CaPbTe2 (space group #123), (001) facet; ML-DFT (r2SCAN); ionization energy 4.68 eV
Ag(001)/HfSi2(101) interface; ML-r2SCAN+rVV10 (remark: this method failed a lab check); work of separation 2.12 J/m²